Surrogate-model predictions

Calculations on B on Hf's site next to interstitial H in monoclinic HfO2 (space group P21/c) with ML-predicted HSE06 yield a binding energy (isolated defects minus complex) for neutral pair from neutral constituents of 5.82 eV.

Calculations on an oxygen interstitial next to a manganese interstitial (Oᵢ–Mnᵢ) in Si-I with ML-HSE06 yield a binding energy (isolated defects minus complex) for (Mnᵢ-Oᵢ)⁺¹ formed from Mnᵢ⁺¹ + Oᵢ⁰ of 0.83 eV.

With estimated HSE06, we obtain for a fluorine interstitial next to a missing carbon atom (Fᵢ–v_C) in zinc-blende SiC a binding energy (isolated defects minus complex) for (v_C-Fᵢ)⁺¹ formed from v_C⁺² + Fᵢ⁻¹ of 2.59 eV.